Rough figures, taken from calculations and perturbed at random.

Approximate r²SCAN (Ansatz, on a learned potential's structure, coarse mesh) predicts the segregation energy per defect for the S-doped Ru (11-21) GB (interstitial positions 1 and 2 plus the large-volume and small-volume substitutional positions) to be -1.9 eV.
For the segregation energy per defect for the second structural variant of the Σ5 (100) twist boundary in copper with the tight-site atom removed from a 2-fold cell, the approximate r²SCAN (Ansatz, on a learned potential's structure, mesh ang: 32) value is about -0.40 eV.
For the complex formed by a B-for-Al substitution and a Mg-for-Al substitution in 2H-aluminium nitride, we find the approximate HSE06 binding energy Eb (neutral pair from neutral constituents, positive means attraction) to be 0.7 eV.
The entry for the Ru (31-40) grain boundary with O at interstitial site 1 records the approximate LDA (VASP, on a learned potential's structure, mesh ang: 32) segregation energy per defect as about -2.12 eV.
In approximate HSE06, the binding energy Eb (neutral pair from neutral constituents, positive means attraction) associated with the complex formed by an Al-for-Ti substitution and a Mg-for-Ti substitution in antiferrodistortive strontium titanium trioxide (remark: sensitive to the host's soft mode; the perfect host can distort, which the reference lacks; the host may rearrange around Al_Ti–Mg_Ti(0); the host may rearrange around Mg_Ti(0)) is -0.3 eV.
Density functional theory with approximate HSE06 puts the donor level (+/0) below Ec for the complex formed by a F-for-S substitution and a S vacancy in 2H-moly disulfide (P63/mmc, no. 194) (remark: F_S–v_S(+1) has its parts in two layers) at about 1.45 eV.
In the case of the GaAs0.25P0.75–In0.25Al0.75P heterointerface, coherently strained to (001)-oriented AlAs0.4375P0.5625, the valence-band offset (first layer minus the second layer) from approximate HSE06 + SOC is about 0.6 eV.
Note on S_Ge or S_Si at the Si0.5Ge0.5/Si(001) interface (areal density 1.69 × 10¹⁴ cm⁻²) (remark: the alloy is an ordered stand-in): substitutional impurity energy in the bulk of the silicon, referenced to the principal interfacial site with approximate HSE06 is about -0.02 eV.
